A fitted model's guesses (not calculations):

With ML-r²SCAN, we obtain for a (021)-oriented triclinic Y8Sc7IrO24 surface (space group No. 2) an E_vac − E_VBM of 4.7 eV.
With ML-r2SCAN+U+rVV10, we obtain for a (01-1)-oriented triclinic Ni3B2O6 surface (space group No. 2) an E_vac − E_VBM of 6.0 eV.
With ML-r²SCAN, we obtain for the (101) surface of CaLaTlSe3 (space group Pnma) an E_vac − E_VBM of 4.9 eV.
Calculations on the (111) surface of K2LiScF6 (space group Fm-3m) with ML-r2SCAN+U yield an E_vac − E_VBM of 7.5 eV.
With ML-r²SCAN, we obtain for a (101)-oriented orthorhombic BaLaBiO4 surface (space group No. 29) an E_vac − E_VBM of 4.1 eV.
Calculations on the (10-12) surface of BaGeO3 (space group P63/mmc) with ML-r2SCAN+rVV10 yield an E_vac − E_VBM of 5.7 eV.
With ML-r²SCAN, we obtain for a (100)-oriented monoclinic C4H8N2O6U surface (space group No. 15) an E_vac − E_VBM of 6.7 eV.
Calculations on a (0001)-oriented trigonal (H3O)CdCl2F surface (space group No. 164) with ML-r²SCAN yield an E_vac − E_VBM of 8.1 eV.